Compound & Space group & Case & Functional & Remark & Result \\
\hline
As(0001)–1L GaS interface & - & - & ML-r²SCAN+rVV10 with HSE06 band edges & this method failed a lab check & electron barrier 0.76 eV \\
ScAl3O3N2 & No. 194 & - & ML-HSE & - & estimated band gap 3.98 eV \\
film of Ag(001) on Ca-terminated CaZrO3(010) & - & - & ML-r²SCAN+rVV10 & this method failed a lab check & work of separation 0.80 J/m² \\
ScHfSn (11-20) & No. 194 & - & ML-r²SCAN & - & surface energy 1.25 J/m² \\
YSi (001) & No. 129 & - & ML-r²SCAN & - & work function 2.55 eV \\
film of Ag(111) on TeO2(101) & - & - & ML-r²SCAN+rVV10 & this method failed a lab check & work of separation 0.55 J/m² \\
La4CuAl3O12 & R-3c & (01-12) surface, from the bulk band edges & ML-r²SCAN & - & ionization potential 5.16 eV \\
amorphous magnesium silicon aluminum scandium oxynitride (Si/(Mg+Si+Al+Sc) = 0.36, Al/(Mg+Si+Al+Sc) = 0.14, Sc/(Mg+Si+Al+Sc) = 0.06, N/(N+O) = 0.16) & - & - & an ML model of a learned potential & - & density 2.84 g/cm³ \\
Cu6Si & R3 & - & ML-r²SCAN & - & plasma frequency 5.55 eV \\
InGa2N3 & No. 29 & In hopping between interstitial positions, ion charge: 2, path: the easiest & ML-r²SCAN on a learned potential's paths & - & migration barrier 0.74 eV \\
a-Sc0.5Si0.29Mg0.21O1.54 & - & - & ML-r²SCAN & a learned potential made the glass & estimated gap with tail states 4.21 eV \\
WSi2(110)–1L WS2 interface & - & - & ML-r²SCAN+rVV10 with HSE06 band edges & this method failed a lab check & electron barrier 0.52 eV \\